Learned estimates of DFT results for known or invented materials (not calculations).

Calculations on KBi2VO6 (space group Cc) with ML-G0W0 with spin-orbit coupling yield a predicted band gap of 4.26 eV. With ML-HSE06, we obtain for InCu5LaSe2 (space group P4/mmm, no. 123) a predicted band gap of 0.00 eV. With ML-HSEsol, we obtain for SnCd9Ca26Te36 (space group P-4m2, no. 115) a predicted band gap of 1.30 eV. Calculations on MoPt3O8 (space group P6_3mc, no. 186) with ML-HSE06 yield a predicted band gap of 1.30 eV.